A fitted model's guesses for possibly hypothetical materials (not first-principles results).

Calculations on Ba3Rh2F12 (space group Pn-3m, cubic) with ML-r2SCAN+rVV10 yield an electron density of states mass of 6.3 m_e.
With ML-r2SCAN+rVV10, we obtain for AgSbSnTe4 (space group I-4, tetragonal) an electron density of states mass of 1.11 m_e.
Calculations on Li4CdZnSi2S8 (space group P-42m) with ML-r2SCAN meta-GGA yield an electron density of states mass of 0.42 m_e.
With ML-r2SCAN+rVV10, we obtain for K2SnCl5F (space group I4mm, tetragonal) an electron density of states mass of 0.53 m_e.
Calculations on Ag2MgZrO4 (space group P2/m, monoclinic) with ML-r2SCAN meta-GGA yield an electron density of states mass of 0.62 m_e.
Calculations on Ba2Ag8S7 (space group Pmn21, orthorhombic) with ML-r2SCAN+rVV10 yield an electron density of states mass of 0.49 m_e.
With ML-r2SCAN+rVV10, we obtain for AuTlCl4 (space group I-4, tetragonal) an electron density of states mass of 2.64 m_e.
With ML-r2SCAN+U, we obtain for Ac2CoPuO8 (space group P-1, triclinic) an electron density of states mass of 7.6 m_e.
Calculations on Sr3(BO3)2 (strontium orthoborate) (space group C2/m, monoclinic) with ML-r2SCAN meta-GGA yield an electron density of states mass of 0.53 m_e.
Calculations on RbK3Mg2Ge2 (space group R-3, rhombohedral) with ML-r2SCAN meta-GGA yield an electron density of states mass of 0.240 m_e.
Calculations on HfAg2As4Se2S7 (space group P63/m, hexagonal) with ML-r2SCAN meta-GGA yield an electron density of states mass of 1.39 m_e.
Calculations on Tb6IrBr10 (space group P-1, triclinic) with ML-r2SCAN+rVV10 yield an electron density of states mass of 6.7 m_e.
Calculations on K2Se2 (dipotassium diselenide) (space group P63/mmc, hexagonal) with ML-r2SCAN+rVV10 yield an electron density of states mass of 0.66 m_e.
Calculations on K2UNp2Se6 (space group C2/m, monoclinic) with ML-r2SCAN+rVV10 yield an electron density of states mass of 3.0 m_e.
Calculations on NaTaSeTe (space group P63mc) with ML-r2SCAN meta-GGA yield an electron density of states mass of 1.51 m_e.
Calculations on Ba3PbSn2O9 (space group P-3m1) with ML-r2SCAN meta-GGA yield an electron density of states mass of 0.178 m_e.